Values estimated by a neural network (not calculations).

[ML-r²SCAN] GeIn2NiO6 [R3]: shear modulus μ = 80 GPa
[ML-r²SCAN+rVV10] In2NOSn6 [Fm-3m]: shear modulus μ = 21.7 GPa
[ML-r²SCAN] Pd2SrZn [Pnma]: shear modulus μ = 26.2 GPa
[ML-PBEsol] Cu11Pt4Sr6Te6 [P3m1]: shear modulus μ = 25.5 GPa
[ML-r²SCAN] BiCuSr [P21/c]: shear modulus μ = 24.2 GPa
[ML-r²SCAN+rVV10] Be3Ca2F12O4SZn2 [P-4m2]: shear modulus μ = 32.6 GPa
[ML-r²SCAN+U] ZnVO(AsO4) [P-1]: shear modulus μ = 53 GPa
[ML-r²SCAN] PbCH5SBr3 [Pm]: shear modulus μ = 6.0 GPa
[ML-r²SCAN+rVV10] K2CdH16C12N12O16 [C2/c]: shear modulus μ = 9.4 GPa
[ML-r²SCAN+rVV10] BaHf4O12Pd3 [Im-3]: shear modulus μ = 100 GPa
[ML-r²SCAN] Zr3NiSb7 [Pnma]: shear modulus μ = 55 GPa
[ML-PBEsol] Al4NdNi [R-3m]: shear modulus μ = 63 GPa
[ML-r²SCAN] PSeSi [C2]: shear modulus μ = 14.1 GPa
[ML-r²SCAN] Pd2Ti [Fd-3m]: shear modulus μ = 56 GPa
[ML-r²SCAN] BCTa3 [Cmcm]: shear modulus μ = 170 GPa
[ML-r²SCAN] AcNaS2 [R-3m]: shear modulus μ = 21.7 GPa
[ML-r²SCAN] C19Hf26N13Ta4W2 [P4/mmm]: shear modulus μ = 195 GPa
[ML-r²SCAN] YNi2 [Fd-3m]: shear modulus μ = 51 GPa
[ML-r²SCAN+rVV10] AgInPbSe4 [I-4]: shear modulus μ = 11.9 GPa
[ML-r²SCAN] AgP6Pd2Se15O3 [C2/m]: shear modulus μ = 7.5 GPa
[ML-LDA] Al2Ca4CoLa4 [P31m]: shear modulus μ = 15.9 GPa
[ML-r²SCAN+rVV10] C30H34N8O8 [P-1]: shear modulus μ = 6.1 GPa
[ML-r²SCAN] BGeTa4 [P-6m2]: shear modulus μ = 130 GPa
[ML-r²SCAN+U+rVV10] B2MnO6Sn [R-3]: shear modulus μ = 72 GPa
[ML-r²SCAN+rVV10] MnPtRhTe [P1]: shear modulus μ = 38.0 GPa
[ML-r²SCAN] As2Cu2Sr [P4/nmm]: shear modulus μ = 35.2 GPa
[ML-r²SCAN] lead(II) sulfite [P41]: shear modulus μ = 20.4 GPa
[ML-r²SCAN+rVV10] Ag2Ba3Te4 [C2/m]: shear modulus μ = 16.9 GPa
[ML-r²SCAN] InLa3Ni4 [Pmmn]: shear modulus μ = 19.1 GPa
[ML-r²SCAN] Al3Be [R-3m]: shear modulus μ = 48.3 GPa
[ML-r²SCAN] CaGe7 [P-43m]: shear modulus μ = 34.9 GPa
[ML-r²SCAN] Al2Mo2O7 [C2/m]: shear modulus μ = 92 GPa